Machine-learning estimates, not calculations

We ran estimated r2SCAN+rVV10 on the NaCl-type TbAs(100)/D03 Fe₃Si(110) interface and found that its work of separation W_sep is 2.2 J m-2. When the tetragonal Nb₄N₅(100)/tetragonal Co₂B(110) interface is calculated with estimated r2SCAN+rVV10, the work of separation W_sep is 4 J m-2.